Surrogate-model predictions

| compound | functional | remark | work of separation per unit area [J/m2] |
|---|---|---|---|
| BaPd(111)/CaHBr(001) stack | ML-r2SCAN+rVV10 | this method failed a lab check: work of separation | 0.3 |
| ZrSi(010)/NiSb(10-10) stack | ML-r2SCAN+rVV10 | - | 1.32 |